Surrogate-model predictions (not first-principles results).

At the ML-r²SCAN level, La3Al2Ag [Cmmm] shows a reflectance at 550 nm of 60.1 %.

At the ML-r²SCAN level, Hf4Ge2CN [P-3m1] shows a reflectance at 550 nm of 50.2 %.